Estimates for ideal, clean interfaces

compound	theory	remark	result
Ti-terminated 211 MAX-type Ti₂AlN (0001) with an Y (0001) overlayer	estimated r2SCAN+rVV10	this method has passed no lab check, and failed one on pairs that react	work of separation (WoS) 3.31 J/m2
Fm-3m ErSb(100) on Pm-3m TbMg(100)	estimated r2SCAN+rVV10	-	work of interfacial separation 1.87 J/m2
P63/mmc Hf(10-10) on Pmn21 Cu2MgSiSe4(110)	estimated r2SCAN+rVV10	this method failed a lab check: work of separation	work of interfacial separation 2.29 J/m2
Pm3̄m CuAu₃ (111) on a C2/c Nb₂O₅ (100) substrate	estimated r2SCAN+rVV10	this method failed a lab check: work of separation	work of interfacial separation 0.89 J/m2
Im3̄m Mo (110) on a P3̄m1 Cs₂PtC₂ (101̄0) substrate	estimated r2SCAN+rVV10	this method failed a lab check: work of separation	work of interfacial separation 0.59 J/m2
P4/mmm MnIr (112) on a P6₃/mmc Zn (101̄0) substrate	estimated r2SCAN+rVV10	-	work of interfacial separation 3.24 J/m2
Ta-terminated ε-Fe2N-type Ta₂N (0001) with a RuAl (110) overlayer	estimated r2SCAN+rVV10	this method has passed no lab check, and failed one on pairs that react	work of separation (WoS) 5.44 J/m2
P4/mmm TiAl(001) on Cmcm SrSn(010)	estimated r2SCAN+rVV10	-	work of interfacial separation 1.69 J/m2
Pnnm CrB₄ (101) on a P4̄m2 InGaP₂ (100) [zincblende (110)] substrate	estimated r2SCAN+rVV10	this method failed a lab check: work of separation	work of interfacial separation 1.64 J/m2
Amm2 BaTiO3(100) on P-4m2 AlInAs2(001) [zincblende (100)]	estimated r2SCAN+rVV10	-	work of interfacial separation 1.2 J/m2
Cmcm NbB (010) on a Pm3̄m YMg (100) substrate	estimated r2SCAN+rVV10	-	work of interfacial separation 2.79 J/m2
P6₃/mmc MnBi (101̄0) on a R3̄m CuGaO₂ (011̄2) substrate	estimated r2SCAN+rVV10	this method failed a lab check: work of separation	work of interfacial separation 0.72 J/m2
Pm3̄m ZrIr₃ (111) on a P6/mmm MgB₂ (0001) substrate	estimated r2SCAN+rVV10	-	work of interfacial separation 5.32 J/m2
Cmcm TiSi₂ (010) on a Fm3̄m NaI (100) substrate	estimated r2SCAN+rVV10	this method failed a lab check: work of separation	work of interfacial separation 0.51 J/m2
Fm3̄m Cu (100) on a P2₁/m TaSe₃ (001) substrate	estimated r2SCAN+rVV10	-	work of interfacial separation 1.46 J/m2
P4/nmm InBi (001) on an I4̄2m V₃S (110) substrate	estimated r2SCAN+rVV10	-	work of interfacial separation 1.06 J/m2
Pnma ZrGe (110) on a F4̄3m NdPdBi (110) substrate	estimated r2SCAN+rVV10	this method failed a lab check: work of separation	work of interfacial separation 1.77 J/m2
P6₃/m Ba₄Ta₂O₉ (0001) on a 4H SiC (101̄0) substrate	estimated r2SCAN+rVV10	-	work of interfacial separation 0.9 J/m2
tungsten carbide-type MoC (101̄1) with a TiN (001) overlayer	estimated r2SCAN+rVV10	this method has passed no lab check, and failed one on pairs that react	work of separation (WoS) 2.37 J/m2
P-62m Pd2Si(10-10) on I4/m Nb21S8(100)	estimated r2SCAN+rVV10	-	work of interfacial separation 3.16 J/m2
Pm3̄m Ba₃SnO (111) on a F4̄3m ZnS (111)A substrate	estimated r2SCAN+rVV10	this method failed a lab check: work of separation	work of interfacial separation 1.58 J/m2
I4₁md NbAs (001) on a P6₃/mmc Mg (0001) substrate	estimated r2SCAN+rVV10	-	work of interfacial separation 2.47 J/m2
P6₃/mcm Zr₅Si₃ (0001) on a Fm3̄m Co₂FeGa (111) substrate	estimated r2SCAN+rVV10	-	work of interfacial separation 4.16 J/m2
Pa3̄ PdSb₂ (111) on a P6₃/mmc ZrNi₃ (0001) substrate	estimated r2SCAN+rVV10	-	work of interfacial separation 3.03 J/m2
P6/mmm SrAg₅ (101̄0) on a Cmc2₁ Mg₂PN₃ (100) substrate	estimated r2SCAN+rVV10	this method failed a lab check: work of separation	work of interfacial separation 1.21 J/m2
P4₂/mnm RuO₂ (101) on a P4/mmm FePd (101) substrate	estimated r2SCAN+rVV10	-	work of interfacial separation 3.35 J/m2
Pm3̄m FeRh (100) on a Pmmn Cu₃Al (021) substrate	estimated r2SCAN+rVV10	-	work of interfacial separation 3.42 J/m2
Cmcm TiSi₂ (010) on a R3̄m BaTiF₆ (011̄2) substrate	estimated r2SCAN+rVV10	this method failed a lab check: work of separation	work of interfacial separation 1.04 J/m2
Fm3̄m Pd (110) on a Pm3̄m TmTl (110) substrate	estimated r2SCAN+rVV10	-	work of interfacial separation 3.92 J/m2
Pm-3n Mo3Si(111) on P-3m1 TiS2(0001)	estimated r2SCAN+rVV10	this method failed a lab check: work of separation	work of interfacial separation 2.53 J/m2
Fm3̄m ThN (100) on a Fm3̄m Rb₂SnCl₆ (111) substrate	estimated r2SCAN+rVV10	this method failed a lab check: work of separation	work of interfacial separation 2.03 J/m2
Fd3̄m SrPd₂ (111) on an I4₁/amd ScPO₄ (110) substrate	estimated r2SCAN+rVV10	this method failed a lab check: work of separation	work of interfacial separation 1.2 J/m2